Surrogate-model predictions

| crystal | theory | remark | work of separation [J m-2] |
|---|---|---|---|
| P213 OsSi(110) on R-3m AgScO2(01-12) | ML-estimated r2SCAN+rVV10 | - | 1.65 |
| hafnium(0001) (P6₃/mmc) grown on disilicon dinitride oxide (110) (Cmc2₁) | ML-estimated r2SCAN+rVV10 | this method failed a lab check: work of separation | 2.77 |
| interface between sodium(110) and Hf-terminated strontium hafnate (010) | ML-estimated r2SCAN+rVV10 | this method failed a lab check: a work of adhesion's change between two substrates | 0.72 |
| NbGa₃(001) (I4/mmm) grown on Cu₂SnTe₃(101) (Imm2) | ML-estimated r2SCAN+rVV10 | - | 1.43 |
| Fd-3m LaRu2(100) on Pm-3m Cu3Au(100) | ML-estimated r2SCAN+rVV10 | - | 3.41 |
| Pnma Nb2C(100) on P4/mmm TlAlF4(001) | ML-estimated r2SCAN+rVV10 | this method failed a lab check: work of separation | 1.01 |
| hafnium diboride (0001) (P6/mmm) grown on Ge₄As₂Te₇(0001) (R3̄m) | ML-estimated r2SCAN+rVV10 | this method failed a lab check: work of separation | 2.28 |
| hafnium(0001) (P6₃/mmc) grown on gallium nitride (0001)A (P6₃mc) | ML-estimated r2SCAN+rVV10 | this method failed a lab check: work of separation | 4.71 |
| P42/mnm IrO2(100) on Pm-3m MgPd(111) | ML-estimated r2SCAN+rVV10 | - | 2.61 |
| Ba₃SnO(100) (Pm3̄m) grown on carbon(100) (Fd3̄m) | ML-estimated r2SCAN+rVV10 | this method failed a lab check: work of separation | 2.64 |
| interface between nickel monoaluminide (110) and magnesium tungstate (1̄11) | ML-estimated r2SCAN+rVV10 | this method failed a lab check: a work of adhesion's change between two substrates | 0.93 |
| cobalt monogermanide (110) (C2/m) grown on Ga₄GeO₈(001) (C2/m) | ML-estimated r2SCAN+rVV10 | this method failed a lab check: work of separation | 1.45 |
| Ni₅Ge₃(100) (C2) grown on CuBS₂(103) (I4̄2d) | ML-estimated r2SCAN+rVV10 | this method failed a lab check: work of separation | 1.66 |
| beryllium(101̄0) (P6₃/mmc) grown on Nb₄N₅(100) (I4/m) | ML-estimated r2SCAN+rVV10 | - | 3.05 |
| V₃Sb(100) (Pm3̄n) grown on Zr₃Te(100) (I4̄) | ML-estimated r2SCAN+rVV10 | - | 3.25 |
| pentatitanium trisilicide (101̄0) (P6₃/mcm) grown on Pd₃B(010) (Pnma) | ML-estimated r2SCAN+rVV10 | - | 4.02 |
| Cmcm YGe(010) on Im-3m Cr(110) | ML-estimated r2SCAN+rVV10 | - | 3.13 |
| Pm-3m YPd3(111) on Pn-3m Cu2O(111) | ML-estimated r2SCAN+rVV10 | this method failed a lab check: work of separation | 2.76 |
| Pm-3m K3AuO(100) on Fm-3m LiCl(100) | ML-estimated r2SCAN+rVV10 | - | 0.26 |
| interface between iridium(001) and osmium dioxide (110) | ML-estimated r2SCAN+rVV10 | this method has passed no lab check, and failed one on pairs that react | 2.74 |
| manganese aluminum (001) (P4/mmm) grown on nickel diantimonide (010) (Pnnm) | ML-estimated r2SCAN+rVV10 | - | 2.35 |
| Ta₅B₆(010) (Cmmm) grown on YNiSb(100) (F4̄3m) | ML-estimated r2SCAN+rVV10 | this method failed a lab check: work of separation | 3.06 |
| zirconium monosulfide (001) (P4/nmm) grown on yttrium disilicide (001) (I4₁/amd) | ML-estimated r2SCAN+rVV10 | - | 0.57 |
| P63/mmc CuS(0001) on I4/mmm Rb2HgO2(101) | ML-estimated r2SCAN+rVV10 | this method failed a lab check: work of separation | 0.69 |